Estimates, from a fitted model

# ML-estimated band gap [eV]; ML-estimated thermal conductivity [W/(m K)]; ML-estimated formation energy [eV/atom]; ML-estimated modulus of compression [GPa]; ML-estimated Debye θ [K]
BaP4O11, 7.55 1.86 -2.64 43 375
Cs2KScI6, 2.99 0.496 -1.66 12 113
Ca3Bi(PO4)3, 4.13 1.81 -2.79 90 441
P2S5 [P21/c], 3.18 3.42 -0.24 10 211
LaGd3Cd3P6, 0.87 1.80 -1.07 69 279
SrRu0.6Os0.4O3, 0.43 3.66 -2.07 180 370
Ga0.917Al0.083As0.1Sb0.9, 0.80 8.0 -0.24 59 278
H6Be8O11, 7.58 7.1 -2.29 63 760